- hcp W, dilute Pd impurity: ML-DFT (r2SCAN) ΔH_sol (elemental solute reference) 1.1 eV